Within ML-r²SCAN+rVV10, amorphous Cu66La34 oxide (remark: a learned potential made the glass) is found to have a density (d) of 6.00 g/cm3.